1. CuBeAlSi2S7 (P61, #169): ML-r²SCAN hole mass 2.64 m_e
2. aluminum silicon hafnium oxynitride glass (Si/(Al+Si+Hf) = 0.32, Hf/(Al+Si+Hf) = 0.27, N/(N+O) = 0.5): ML-r²SCAN+rVV10 (remark: a learned potential made the glass) Young's modulus 170 GPa
3. Pmmn TaNi3(010) on R-3m Bi2Se3(0001): ML-r²SCAN+rVV10 with HSE06 band edges (remark: this method failed a lab check) electron barrier -0.61 eV
4. Ti2CN (R-3m, #166): ML-r²SCAN+rVV10 bulk modulus 283 GPa
5. Pca21 HfO2(210) on Cmce LaOS(201): ML-r²SCAN+rVV10 with HSE06 band edges valence offset (film less substrate) -2.84 eV
6. CuN2O4 (P21/c), (010) surface, from the bulk band edges: ML-r²SCAN ionization potential 6.96 eV
7. crystalline Ti3MoN4 on a-HfO2: ML-r²SCAN (remark: a learned potential made the glass) unrelaxed work of separation 1.86 J/m²
8. MgGe2B12 (Pnma, #62): ML-r²SCAN formation energy -0.06 eV per atom
9. SrAu2SnSe4 (I222, #23), Li_{Sr}: ML-HSE06 (remark: further charges may be stable) transition level above valence band (0/-1) 0.02 eV
10. Pnma YScO3(100) on P63/mmc CuAlO2(10-10): ML-r²SCAN+rVV10 with HSE06 band edges valence offset (film less substrate) -1.82 eV
11. As2Hg7 (P-3m1, #164): ML-PBEsol + SOC resistivity at 300 K 52 μΩ cm
12. non-crystalline 56TiO2-36SiO2-8MgO (mol%): an ML model of a learned potential density 3.30 g/cm³
13. β-NaFeO2-structured MgSiN2(010) covered by Ir(001): ML-r²SCAN+rVV10 with HSE06 band edges electron barrier 3.26 eV
14. non-crystalline Ge26Sb20Se54: ML-r²SCAN+D3 (remark: a learned potential made the glass) formation energy -0.14 eV/atom
15. Ca3Y2Sb4 (P41212, #92), neutral V_{Y}, in the yttrium-rich limit: ML-r²SCAN formation energy 4.24 eV
16. NdGaO3 (R-3c), interstitial Nd: ML-r²SCAN with HSE06 band edges (remark: further charges may be stable; 4f levels left out) transition level above valence band (+1/0) 4.93 eV
17. ML PdSe2/Ir(100): ML-r²SCAN+rVV10 with HSE06 band edges (remark: this method failed a lab check) electron barrier 1.02 eV
18. PtCoO2/ZnO(10-10): ML-r²SCAN interface energy 0.03 J/m²
19. ZnAsO3 (P-1, #2): ML-HSE06 electronic permittivity 3.24
20. La(OH)Se (P21/m, #11): ML-r²SCAN hole mass 0.91 m_e
21. Y6MnSn2 (Cm, #8), (010) surface: ML-r²SCAN surface energy 1.11 J/m²
22. Mg3Si2Se6 (P-31c, #163), Se_{Si}, in the growth limit that most favours this defect: ML-r²SCAN with HSE06 band edges (remark: further charges may be stable) formation energy with Fermi level in mid gap 1.91 eV
23. amorphous As33Sb9S58: an ML model of a learned potential density 3.25 g/cm³
24. TlPb(BF4)F2 (C2, #5): ML-r²SCAN+rVV10 hole mass 2.38 m_e
25. Pd3P2S8(0001) covered by MgCl2(0001): ML-r²SCAN+rVV10 with HSE06 band edges valence offset (film less substrate) -1.83 eV
26. amorphous Tm0.6Hf0.4O1.7 on 4H-SiC: ML-r²SCAN with hybrid band edges (remark: a learned potential made the glass; this method failed a lab check; 4f levels left out) electron barrier 0.43 eV
27. Sc2RuPt (Fm-3m), (110) surface: ML-r²SCAN work function 4.08 eV
28. ordered Cd0.2Zn0.8S (I-4m2, #119), interstitial Zn (Zn_{i}) diffusion, ion charge: 2, path: the easiest: ML-r²SCAN on a learned potential's paths migration barrier 0.76 eV
29. AgBrF (P21/c, #14): ML-HSE06 predicted band gap 1.14 eV
30. IrH3NH3F (R3m, #160): ML-r²SCAN+rVV10 hole mass 2.63 m_e
31. a-Sn0.8Si0.2O2/ML WS2 interface: ML-r²SCAN with hybrid band edges (remark: a learned potential made the glass; this method failed a lab check) electron barrier -1.41 eV
32. amorphous SiO2/HfO2 interface modified by an oxide layer of 75 at.% W and 25 at.% V on a cation basis: ML-r²SCAN (remark: a learned potential made the glass; this method failed a lab check; the HfO2 is largely crystalline) threshold shift -0.213 V